Estimated by a model fitted to DFT

| compound | space group | system | method | remark | result |
|---|---|---|---|---|---|
| 4H-SiC | P63mc | complex of Nb on the C sublattice and Ti occupying one Si site at nearest-neighbour separation | surrogate HSE06 | shallow levels aren't counted | +2/+1 ionization level above the VBM 0.39 eV |
| monoclinic ZrO2 | - | Sr occupying one Zr site in the first coordination shell of Zn substituting for Zr | estimated HSE06 | - | charge-conserving binding energy for Sr_Zr(0) + Zn_Zr(0) → Sr_Zr–Zn_Zr(0) 1.42 eV |
| wurtzite GaN | - | F replacing a N atom paired with a vacant N site | ML-HSE06 | - | binding energy at E_F = the conduction band's bottom 0.88 eV |
| m-HfO2 | - | substitutional Mo on the Hf site immediately neighbouring Si on the Hf sublattice | surrogate HSE06 | shallow levels aren't counted | ε(+3/+2) − E_V 0.21 eV |
| Ge-I | - | Te at a site normally held by Ge next to interstitial Cr | ML-HSE06 | - | binding energy (positive if they attract) (Fermi level at the conduction band's bottom) 0.49 eV |
| β-Si3N4 | - | Mg on Si's site next to Ta on Si's site | ML-estimated HSE06 | - | pair binding energy at total charge -1 1.42 eV |
| InGaZnO4 | P2/m | Ti on Ga's site next to Y on Ga's site, an ordered alloy | ML-HSE06 | - | binding energy of the neutral pair 0.14 eV |
| zinc-blende BAs | - | Ge_B-Mg_B complex | ML-HSE06 | - | neutral-state association energy 2.1 eV |
| silicon | - | complex of an extra, interstitial Cu atom and interstitial Si | surrogate HSE06 | - | binding energy of the neutral pair 1.43 eV |
| B4 ZnO | - | interstitial Cu next to interstitial Cu | surrogate HSE06 | shallow levels aren't counted | +4/+3 charge-state transition energy above the VBM 0.31 eV |
| 2H-MoS2 | P63/mmc | nearest-neighbour configuration of Mg occupying one Mo site and substitutional Mo on the S site | ML-estimated HSE06 | - | binding energy (positive if they attract) (Mg_Mo(0) + Mo_S(+1) → Mg_Mo–Mo_S(+1)) 1.63 eV |
| alpha-Al2O3 | R-3c | C substituting for Al paired with Sn on the Al site | ML-estimated HSE06 | shallow levels aren't counted | transition level for -4/-5 relative to the VBM 8.02 eV |